| formula | method | remark | n-type Schottky barrier [eV] |
|---|---|---|---|
| ThGe(100)/disilicon dinitride oxide (110) | ML-r2SCAN+rVV10 with HSE06 band edges | this method failed a lab check | 3.78 |